Formula, Symmetry, System, Method, Remark, Result
amorphous P25Ge20Se35Te20, -, -, ML-r2SCAN, a learned potential made the glass, total dielectric constant (electronic + ionic) 13.9
Ba4PbBi2SbO12, R-3, -, ML-r2SCAN, -, predicted electronic band gap 0.00 eV
La2RuAu3Zn4, P-4m2, -, ML-r2SCAN, -, Drude plasma frequency 3.60 eV
V3Sb(100) with a Ba3SnO(110) overlayer, -, -, ML-r²SCAN+rVV10, this method failed a lab check, work of separation 1.34 J/m^2
"amorphous Ge–As–Te–S (27 at.% Ge, 9 at.% As, 32 at.% Te and 32 at.% S)", -, -, ML-r²SCAN with HSE06's shift, a learned potential made the glass; this method failed a lab check, predicted Tauc bandgap Eg 0.93 eV
Ba(SeH)F, Amm2, -, ML-r2SCAN, -, predicted electronic band gap 3.12 eV
calcium metatantalate (CaTa2O6), C2/m, (201) surface, ML-r2SCAN, -, surface energy γ 0.86 J/m^2
La5N4Cl, C2/m, (100) surface, ML-PBEsol, -, work function 2.17 eV
Rb2TeO5, P-1, -, ML-HSE06, -, predicted electronic band gap 4.02 eV
Mg2ZrSn(SO4)6, R3, "(Zr_Mg + Mg_Zr) defect complex, charge: 0", ML-r2SCAN, -, site-exchange energy for two neighboring atoms 1.87 eV
"Co–Cr–Hf glass (50 at.% Co, 29 at.% Cr and 21 at.% Hf)", -, -, ML-r2SCAN, a learned potential made the glass, formation energy E_f 0.12 eV per atom
Ba2GeSe4, Ama2, -, ML-r²SCAN+rVV10, without LO-TO splitting, highest-frequency Γ mode without LO–TO splitting 275 1/cm
amorphous Hf0.41Si0.39Zr0.1Sr0.1Ox, -, -, ML-r²SCAN with HSE06's shift, a learned potential made the glass; this method failed a lab check, predicted Tauc bandgap Eg 5.77 eV
Sr3Ga2N4, C2/c, Ga self-interstitial (Ga_i), ML-r²SCAN with HSE06 band edges, further charges may be stable, (0/+) thermodynamic transition level above the valence band edge 2.48 eV
Al4Si, R-3m, (0001) surface, ML-r2SCAN, -, work function 4.20 eV
β-In0.25Ga1.75O3/β-Al0.5In0.5GaO3 on β-AlIn0.5Ga0.5O3(010), -, -, an ML model of a dielectric-dependent hybrid + SOC, this method failed a lab check, valence band offset Ev(β-In0.25Ga1.75O3) − Ev(β-Al0.5In0.5GaO3) -0.22 eV